Surrogate-model predictions

We ran ML-estimated r²SCAN+rVV10 on bcc Na(110) with a cubic HfN(100) overlayer and found that its work of separation (WoS) is 0.63 J/m2.

We ran ML-estimated r²SCAN+rVV10 on trigonal HfSe₂(0001) with an orthorhombic AlInN₂(010) [wurtzite (10-10)] overlayer and found that its work of separation (WoS) is 0.49 J/m2.